# Machine-learning estimates for possibly hypothetical materials (not first-principles results)

When a β-Ta2N(0001)/hexagonal InGaO3(0001) stack is calculated with ML-r2SCAN+rVV10 with HSE06 band edges (remark: this method failed a lab check), the n-type Schottky barrier height is -0.25 eV.
When an α-Ti3AlC2(0001)/rhombohedral GeSb2Te4(0001) stack is calculated with ML-r2SCAN+rVV10 with HSE06 band edges (remark: this method failed a lab check), the n-type Schottky barrier height is -0.18 eV.
When a hexagonal Cr2AlC(0001)/orthorhombic SrBi2Ta2O9(100) stack is calculated with ML-r2SCAN+rVV10 with HSE06 band edges (remark: this method failed a lab check), the n-type Schottky barrier height is 0.98 eV.
We ran ML-r2SCAN+rVV10 with HSE06 band edges on a monoclinic MoO2(010)/orthorhombic V2MoO8(010) stack (remark: this method failed a lab check) and found that its n-type Schottky barrier height is -0.06 eV.
When a C49 ZrSi2(010)/orthorhombic Cs2P3(001) stack is calculated with ML-r2SCAN+rVV10 with HSE06 band edges (remark: this method failed a lab check), the n-type Schottky barrier height is 1.39 eV.
When an A15 Cr3Si(111)/orthorhombic In4Se3(010) stack is calculated with ML-r2SCAN+rVV10 with HSE06 band edges (remark: this method failed a lab check), the n-type Schottky barrier height is 0.15 eV.
We ran ML-r2SCAN+rVV10 with HSE06 band edges on a B35 CoSn(10-10)/cubic InSb(110) stack (remark: this method failed a lab check) and found that its n-type Schottky barrier height is -0.15 eV.
When a face-centered cubic Pt(110)/rhombohedral MgCN2(01-12) stack is calculated with ML-r2SCAN+rVV10 with HSE06 band edges (remark: this method failed a lab check), the n-type Schottky barrier height is 3.01 eV.
When an orthorhombic PtSi(101)/cubic CsBr(110) stack is calculated with ML-r2SCAN+rVV10 with HSE06 band edges (remark: this method failed a lab check), the n-type Schottky barrier height is 2.90 eV.
We ran ML-r2SCAN+rVV10 with HSE06 band edges on P63/mmc Tm(0001) on I4/mmm La2O2Te(102) (remark: this method failed a lab check; 4f levels left out) and found that its n-type Schottky barrier height is 0.61 eV.
We ran ML-r2SCAN+rVV10 with HSE06 band edges on P42/mnm MoO2(101) on P21/c Ba3As14(010) (remark: this method failed a lab check) and found that its n-type Schottky barrier height is 0.85 eV.
When Pm-3m PrHg(110) on Pnnm In4Te3(010) is calculated with ML-r2SCAN+rVV10 with HSE06 band edges (remark: this method failed a lab check; 4f levels left out), the n-type Schottky barrier height is 0.09 eV.
We ran ML-r2SCAN+rVV10 with HSE06 band edges on a NiAs-type RhTe(10-11)/tetragonal RbAlF4(001) stack (remark: this method failed a lab check) and found that its n-type Schottky barrier height is 5.56 eV.
When an orthorhombic Ni2Si(101)/tetragonal BaTe2(100) stack is calculated with ML-r2SCAN+rVV10 with HSE06 band edges (remark: this method failed a lab check), the n-type Schottky barrier height is 1.01 eV.
When P-6m2 MoP(10-10) on P4/nmm LaOBr(001) is calculated with ML-r2SCAN+rVV10 with HSE06 band edges (remark: this method failed a lab check), the n-type Schottky barrier height is 2.63 eV.
When a cubic TiW(110) [bcc (110)]/monoclinic BiS2(10-1) stack is calculated with ML-r2SCAN+rVV10 with HSE06 band edges (remark: this method failed a lab check), the n-type Schottky barrier height is 0.58 eV.